formula; method; remark; formation energy [eV/atom]
glassy titanium gallium oxynitride (Ti0.65Ga0.35O1.327N0.332); ML-r2SCAN; a learned potential made the glass; -2.3
amorphous Si67Ta14Sc11Ti8 oxide; ML-r2SCAN; a learned potential made the glass; -3.0